ML-r2SCAN gives Hf2Cu7Sn2O17 (space group P4/m) a predicted Eg of 0.00 eV.